At the ML-HSE06 with spin–orbit coupling level, the In0.1875Ga0.8125As0.25Sb0.75/In0.8125Ga0.1875As0.5Sb0.5 interface, pseudomorphic on GaSb(001) (remark: this method failed a lab check) shows a conduction band lineup (In0.8125Ga0.1875As0.5Sb0.5 measured from In0.1875Ga0.8125As0.25Sb0.75) of -0.26 eV.